Estimated by a model fitted to DFT

Within estimated r²SCAN+rVV10, Pt(111) with a Ni3Se2(01-12) overlayer is found to have an ideal work of separation of 2.1 J m-2.
Ga(001) with a V3Si(111) overlayer was studied in estimated r²SCAN+rVV10, where its ideal work of separation equals 3.6 J m-2.
Pm-3m CoGa(110) on P4/nmm AgLaOS(102) was studied in estimated r²SCAN+rVV10 (remark: this method failed a lab check: work of separation), where its ideal work of separation equals 1.1 J m-2.
Within estimated r²SCAN+rVV10, P63/mmc Co(10-11) on Cmcm LaRh(010) is found to have an ideal work of separation of 2.6 J m-2.
LuTaO4(010) with a LaZn(110) overlayer was studied in estimated r²SCAN+rVV10 (remark: this method failed a lab check: work of separation), where its ideal work of separation equals 1.1 J m-2.
Within estimated r²SCAN+rVV10, SiO2(100) (I-42d) with a V3B2(201) overlayer (remark: this method failed a lab check: work of separation) is found to have an ideal work of separation of 2.6 J m-2.
Within estimated r²SCAN+rVV10, Fd-3m ZrMo2(110) on P6/mmm AlB2(0001) is found to have an ideal work of separation of 4.6 J m-2.
TiGe2(111) with a Pd20Te7(11-20) overlayer was studied in estimated r²SCAN+rVV10, where its ideal work of separation equals 2.3 J m-2.
Within estimated r²SCAN+rVV10, Lu2Si2O7(110) with a MnPt(101) overlayer (remark: this method failed a lab check: work of separation) is found to have an ideal work of separation of 1 J m-2.
Li2S(110) with a ZnIn2Se4(100) overlayer was studied in estimated r²SCAN+rVV10, where its ideal work of separation equals 0.2 J m-2.
Within estimated r²SCAN+rVV10, Fm-3m Xe(111) on Fm-3m K2Te(111) is found to have an ideal work of separation of 0.1 J m-2.
CuGaSe2(110) with a HoRh(110) overlayer was studied in estimated r²SCAN+rVV10 (remark: this method failed a lab check: work of separation), where its ideal work of separation equals 1.9 J m-2.